Predictions of a model fitted to DFT.

Calculations on amorphous Hf48Ni45La7 oxide with ML-r2SCAN+rVV10 (remark: a learned potential made the glass) yield a formation energy per atom of -3.05 eV atom⁻¹. Calculations on V12Cu2Ni2MoO27 (C2/c, monoclinic) with ML-hybrid DFT (HSE06) yield an ε_∞ of 7.24. Calculations on the In0.5Ga0.5P/In0.25Al0.75As0.3125P0.6875 interface on GaAs(001) with ML-HSE06+SOC (remark: this method failed a lab check) yield a VBM of the first layer relative to the second layer of 0.20 eV. Calculations on LaRu on amorphous HfSiO4 with ML-DFT (r2SCAN) (remark: a learned potential made the glass) yield a rigid work of separation of 1.96 J/m2. Calculations on the Zn0.8125Cd0.1875S0.625Te0.375/In0.125Ga0.875As0.6875Sb0.3125 interface on Zn0.625Cd0.375S0.125Se0.875(110) with ML-HSE06+SOC (remark: this method failed a lab check) yield a VBM of the first layer relative to the second layer of -0.90 eV. With ML-r2SCAN with HSE06's shift, we obtain for a-Sn21K25S54 (remark: a learned potential made the glass; this method failed a lab check) a predicted Tauc band gap of 2.12 eV. With ML-r2SCAN with HSE06 band edges, we obtain for ScGe on GaN(0001) (remark: this method failed a lab check) an E_c − E_F at the interface of 0.81 eV. Calculations on RuBe3(113) surface (Pmma, orthorhombic) with an ML model of the study of adsorption in HSE06 (starting from r2SCAN's structures) yield an energy of hydrogen adsorption with the Heyd–Scuseria–Ernzerhof (HSE06) functional of -0.91 eV. With ML-DFT (r2SCAN), we obtain for ZnAlAsSe (R3m, rhombohedral) a predicted band gap of 2.04 eV. With ML-DFT (r2SCAN), we obtain for crystalline IrTiC2/a-ZrO2, with 4.5 O/nm² at the interface (remark: a learned potential made the glass; this method failed a lab check) an effective work function (EWF) of 3.99 eV. Calculations on CaNiGe (Cmmm, orthorhombic) with ML-DFT (r2SCAN) yield an intrinsic resistivity at 300 K of 32.9 μΩ-cm. Calculations on Cs2CdNi2O6Cl2 (P-1) with ML-DFT (r2SCAN) (remark: without LO-TO splitting) yield an ω_max(Γ) of 1046 cm^-1. Calculations on the β-Al0.25In0.25Ga1.5O3/β-Al1.5Ga0.5O3 interface on β-Al0.25In0.25Ga1.5O3(010) with an ML model of a dielectric-dependent hybrid+SOC (remark: this method failed a lab check) yield a VBM of the first layer relative to the second layer of 0.15 eV. Calculations on the Ba0.5Sr0.5HfO3/LaSc0.5Lu0.5O3 interface on CaZrO3(001) with an ML model of a dielectric-dependent hybrid+SOC (remark: this method failed a lab check) yield a VBM of the first layer relative to the second layer of -0.82 eV. With ML-r2SCAN with HSE06 band edges, we obtain for a CoZn13/GaP(001) stack (remark: this method failed a lab check) an E_c − E_F at the interface of 1.25 eV. Calculations on ZrSi on c-BN(110) with ML-r2SCAN with HSE06 band edges (remark: this method failed a lab check) yield an E_c − E_F at the interface of 3.08 eV. With ML-r2SCAN+rVV10 with HSE06 band edges, we obtain for O on Se's site in InSe (C2/m) (in the growth that favours it most) (remark: further charges may be stable) a midgap formation energy of 0.73 eV. With ML-r2SCAN+rVV10, we obtain for amorphous Zn49Si29Ta22 oxide (remark: a learned potential made the glass) a modulus of elasticity in tension of 82 GPa. Calculations on ML ZrSe3 on a Re(0001) electrode with ML-r2SCAN+rVV10 with HSE06 band edges (remark: this method failed a lab check) yield an E_c − E_F at the interface of 0.15 eV. Calculations on Sr4Sb4Br3ClO8 (Cmcm) (temperature: 300) with ML-DFT (r2SCAN) yield an isotopically pure average lattice thermal conductivity at room temperature (r2SCAN, BTE) of 1.69 W/m-K. Calculations on the β-In0.25Ga1.75O3/β-Al0.75Ga1.25O3 interface on β-In0.25Ga1.75O3(001) with an ML model of a dielectric-dependent hybrid+SOC (remark: this method failed a lab check) yield a CBM of the second layer relative to the first layer of 0.70 eV. Calculations on K2ZrI4Br2 (C2/m) with ML-r2SCAN+rVV10 yield an effective mass of electrons of 1.56 m_e. Calculations on Ca2CuTeO6 (P-1) with ML-r2SCAN+U yield an effective mass of electrons of 9.6 m_e. With ML-DFT (r2SCAN), we obtain for NaSrZn2SnBi7 (Pmmm) a ΔH_f of -0.16 eV atom⁻¹.